Estimates from a network trained on simulations for known or invented materials

stannite Cu2BeSnS4 by ML-r²SCAN => real part of the refractive index 2.99